A fitted model's guesses for known or invented materials (not simulated directly)

When Mg5TeSe3S [Ibam] is calculated with ML-r²SCAN, the estimated energy gap is 1.89 eV.
We ran ML-RPBE on a Ca$_2$MgSb$_2$(100) slab [P2$_1$/c, No. 14] and found that its RPBE ΔE$_{ads}$(*H) is 0.76 eV.
When ZnGeP$_2$(100) on an Y$_3$TaO$_7$(010) substrate, coincidence cell 2 is calculated with ML-r²SCAN+rVV10 with HSE06 band edges, the band offset VBM(film) − VBM(substrate) is 2.50 eV.
When a copper(II) selenide(0001) slab [P$\bar{3}$m1, No. 164] is calculated with an ML model of the study of adsorption in HSE06+D4 (starting from r²SCAN's structures), the HSE06+D4 adsorption energy of hydrogen is -0.05 eV.
When La at the Mg position (La$_{\mathrm{Mg}}$) in MgPo$_2$O$_5$ [P2$_1$/c, No. 14] (Δμ at the growth limit of lowest defect ΔH$_f$) is calculated with ML-r²SCAN with HSE06 band edges (remark: further charges may be stable), the defect formation energy E^f for a mid-gap Fermi level is 1.16 eV.
When Sr$_{10}$Li$_{15}$Ag$_2$C$_3$N [R$\bar{3}$m, No. 166] is calculated with ML-r²SCAN, the estimated energy gap is 0.00 eV.
When non-crystalline Ge$_{13}$S$_{60}$Te$_{27}$ is calculated with ML-r²SCAN (remark: a learned potential made the glass), the DC dielectric constant is 11.4.
We ran ML-r²SCAN with HSE06's shift on amorphous B64Si29La7 oxide (remark: a learned potential made the glass; this method failed a lab check) and found that its estimated optical band gap (Tauc) is 6.95 eV.
When SrCaAuBi [F$\bar{4}$3m, No. 216] (temp. 300 K) is calculated with ML-r²SCAN+rVV10, the isotopically pure lattice thermal conductivity is 0.73 W/mK.
We ran ML-r²SCAN, quasi-harmonic to first order on LiV2O4 [Pmmn] and found that its r²SCAN orientation-averaged coefficient of linear thermal expansion at 300 K is 11.3 ppm/°C.
When amorphous W85Al15 is calculated with ML-r²SCAN (remark: a learned potential made the glass; the modulus is about 15% above a fully relaxed glass's), the Young's modulus (Y) is 221 GPa.
We ran ML-r²SCAN on the (111) surface of PdCu3N [Pm-3m] and found that its CO adsorption energy using the regularized-restored SCAN (r²SCAN) functional is -1.73 eV.